Task: estimate the ML-HSE06 + spin-orbit coupling result for a Ga0.875In0.125N/In0.0625Al0.8125Ga0.125N heterostructure on a (10−10) In0.25Al0.75N substrate (remark: this method failed a lab check).
Answer: conduction band lineup (In0.0625Al0.8125Ga0.125N measured from In0.125Ga0.875N) 0.98 eV

Q: What does ML-HSE06 + spin-orbit coupling give for an AlP0.125As0.875/AlP heterostructure on a (110) AlP substrate (remark: this method failed a lab check)?
A: The conduction band lineup (AlP measured from AlAs0.875P0.125) is 0.03 eV.

Q: What does ML-HSE06 + spin-orbit coupling give for In0.5625Ga0.4375As0.0625P0.9375/Al0.5625Ga0.4375As0.375Sb0.625 on GaAs(001) (remark: this method failed a lab check)?
A: The conduction band lineup (Al0.5625Ga0.4375As0.375Sb0.625 measured from In0.5625Ga0.4375As0.0625P0.9375) is 0.12 eV.

Q: What does ML-HSE06 + spin-orbit coupling give for an Al0.1875Ga0.8125As0.6875Sb0.3125/CdSe0.1875S0.8125 heterostructure on a (110) GaAs substrate (remark: this method failed a lab check)?
A: The conduction band lineup (CdS0.8125Se0.1875 measured from Al0.1875Ga0.8125As0.6875Sb0.3125) is -0.75 eV.

Q: What does ML-HSE06 + spin-orbit coupling give for a GaSb0.0625As0.9375/MgS heterostructure on a (001) Ge substrate (remark: this method failed a lab check)?
A: The conduction band lineup (MgS measured from GaAs0.9375Sb0.0625) is 0.57 eV.

Task: estimate the ML-HSE06 + spin-orbit coupling result for a MgSe/GaSb heterostructure on a (110) GaSb substrate (remark: this method failed a lab check).
Answer: conduction band lineup (GaSb measured from MgSe) -0.13 eV

Task: estimate the ML-HSE06 + spin-orbit coupling result for an Al0.625Ga0.375As0.875P0.125/GaAs heterostructure on a (001) Ge substrate (remark: this method failed a lab check).
Answer: conduction band lineup (GaAs measured from Al0.625Ga0.375As0.875P0.125) -0.21 eV

Task: estimate the ML-HSE06 + spin-orbit coupling result for Si0.96875Ge0.03125/Si0.8125Ge0.09375Sn0.09375 on Si(001) (remark: this method failed a lab check).
Answer: conduction band lineup (Si0.8125Ge0.09375Sn0.09375 measured from Si0.96875Ge0.03125) -0.01 eV

Q: What does ML-HSE06 + spin-orbit coupling give for a Ge0.90625Si0.09375/Ge0.53125Si0.46875 heterostructure on a (001) GaAs substrate (remark: this method failed a lab check)?
A: The conduction band lineup (Si0.46875Ge0.53125 measured from Si0.09375Ge0.90625) is -0.26 eV.

Q: What does ML-HSE06 + spin-orbit coupling give for Sn/Si0.5625Ge0.4375 on GaAs0.875Sb0.125(001) (remark: this method failed a lab check)?
A: The conduction band lineup (Si0.5625Ge0.4375 measured from Sn) is -0.36 eV.

Q: What does ML-HSE06 + spin-orbit coupling give for GaAs0.5625Sb0.4375/Al0.75Ga0.25As0.0625P0.9375 on In0.25Al0.75As(110) (remark: this method failed a lab check)?
A: The conduction band lineup (Al0.75Ga0.25As0.0625P0.9375 measured from GaAs0.5625Sb0.4375) is -0.15 eV.

Q: What does ML-HSE06 + spin-orbit coupling give for a Ge0.96875Si0.03125/Al0.625Ga0.375As0.25Sb0.75 heterostructure on a (001) InP substrate (remark: this method failed a lab check)?
A: The conduction band lineup (Al0.625Ga0.375As0.25Sb0.75 measured from Si0.03125Ge0.96875) is 0.69 eV.

Task: estimate the ML-HSE06 + spin-orbit coupling result for AlAs0.375Sb0.625/ZnTe on InP(001) (remark: this method failed a lab check).
Answer: conduction band lineup (ZnTe measured from AlAs0.375Sb0.625) 0.39 eV

Q: What does ML-HSE06 + spin-orbit coupling give for a Ga0.6875Al0.3125Sb/Al0.4375In0.5625Sb heterostructure on a (001) GaSb substrate (remark: this method failed a lab check)?
A: The conduction band lineup (In0.5625Al0.4375Sb measured from Al0.3125Ga0.6875Sb) is 0.06 eV.

Task: estimate the ML-HSE06 + spin-orbit coupling result for an AlSb/In0.6875Al0.125Ga0.1875As0.1875P0.8125 heterostructure on a (001) GaSb substrate (remark: this method failed a lab check).
Answer: conduction band lineup (In0.6875Al0.125Ga0.1875As0.1875P0.8125 measured from AlSb) -0.90 eV

Task: estimate the ML-HSE06 + spin-orbit coupling result for a GaSb0.0625P0.9375/Ga0.75In0.25As heterostructure on a (001) InP substrate (remark: this method failed a lab check).
Answer: conduction band lineup (In0.25Ga0.75As measured from GaP0.9375Sb0.0625) -0.30 eV